Approximate values from a learned model for known or invented materials (not simulated directly)

Calculations on amorphous 75SiO2·18.8Ta2O5·6.3Sc2O3 with ML-r2SCAN meta-GGA (remark: a learned potential made the glass) yield a form. energy of -2.99 eV/atom.

With ML-HSE06 with spin-orbit coupling where it matters, over all directions, we obtain for Sr2SnSiAs4 (space group No. 15) an electron effective mass m* of 0.39 m_e.

With ML-r2SCAN meta-GGA, we obtain for the (110) face of magnesium tungsten nitride Mg3WN4 (space group No. 31) a specific surface energy of 1.30 J/m².

Calculations on amorphous Zr0.53B0.47O1.24N0.35 with ML-r²SCAN+rVV10 (remark: a learned potential made the glass) yield a mass density of 4.27 g cm⁻³.

With ML-r2SCAN meta-GGA, we obtain for a-SiO2/(Sr,Rb)Ox/a-HfO2 (Sr:Rb = 50:50 in the interlayer) (remark: a learned potential made the glass; this method failed a lab check; the HfO2 is largely crystalline) a Vt shift of -1.732 V.

With ML-r2SCAN meta-GGA, we obtain for a film of TiRh3 on c-BN(110) an areal energy density of the interface of 3.41 J/m².

Calculations on the potassium lithium tantalum oxide K3LiTa2O7 (space group No. 12) with ML-r2SCAN meta-GGA yield a mh* of 4.8 m_e.

Calculations on Sc3La/a-HfO2 with ML-r2SCAN meta-GGA (remark: a learned potential made the glass; this method failed a lab check) yield an effective workfunction Φ_eff of 3.31 eV.

With ML-r2SCAN meta-GGA, we obtain for the (Ti_Al + Al_Ti) defect complex in Ti7Al6 intermetallic (space group No. 139) (charge: 0) an antisite pair formation energy (nearby sites) of 0.86 eV.

Calculations on the (01-11) surface of Ba3Sc2WO9 (space group P-3m1) with an ML model of the study of adsorption in HSE06 (starting from r²SCAN's structures) yield a HSE06 adsorption energy of H of 0.13 eV.

Calculations on molybdenum hemicarbide (space group No. 60) with ML-r2SCAN meta-GGA yield an orientation-averaged linear expansion coefficient α(300 K) of 5.3 ppm/K.

Calculations on I4/mcm Cr5B3(001)/Fm-3m CdO(100) with ML-r²SCAN+rVV10 with HSE06 band edges (remark: this method failed a lab check) yield a Schottky barrier height for electrons of -1.07 eV.

With ML-r2SCAN meta-GGA, we obtain for amorphous Ni67Si33 (remark: a learned potential made the glass) an energy of formation from the elements of -0.40 eV/atom.

With ML-r2SCAN meta-GGA, we obtain for the calcium indium titanium oxide CaIn2TiO6 (space group No. 225) a bulk modulus B of 169 GPa.

Calculations on CaAsPO6 (space group No. 45) with ML-r2SCAN meta-GGA yield a shear modulus μ of 64 GPa.

Calculations on SrCu3Al5 intermetallic (space group No. 7) with ML-r2SCAN meta-GGA yield a bulk modulus B of 85 GPa.

Calculations on the nickel zirconium selenide NiZrSe5 (space group No. 174) with ML-HSE06 hybrid DFT yield a predicted Eg of 0.00 eV.

Calculations on La3MgPd12 intermetallic (space group No. 123) with ML-r2SCAN meta-GGA yield a predicted Eg of 0.00 eV.

Calculations on Ti3Mg/a-Al2O3 with ML-r2SCAN meta-GGA (remark: a learned potential made the glass) yield an unrelaxed interfacial separation energy per unit area of 2.61 J/m².

Calculations on Zn2O(SO4) (space group No. 12) with ML-r2SCAN meta-GGA yield an electron effective mass m* of 0.45 m_e.

With ML-r²SCAN+rVV10 with HSE06 band edges, we obtain for the P63/mmc InSe(0001)/Pnma Ca3SiO(110) heterojunction a barrier height for holes going from InSe to Ca3SiO of -1.17 eV.

With an ML model of a dielectric-dependent hybrid with spin–orbit coupling, we obtain for the PbTiO3/Pb0.5Ba0.5TiO3 heterojunction, pseudomorphic on GdScO3(001) (remark: this method failed a lab check) a barrier height for holes going from PbTiO3 to Ba0.5Pb0.5TiO3 of 0.25 eV.

Calculations on a film of ScNiGa2 on ZnTe(110) with ML-r2SCAN meta-GGA yield an areal energy density of the interface of 0.52 J/m².

With ML-r²SCAN+rVV10, we obtain for P4/nmm CuMnAs(001) deposited on I-42m Cu2CdGeSe4(001) (remark: this method failed a lab check) an ideal work of separation (W_sep) of 1.69 J/m².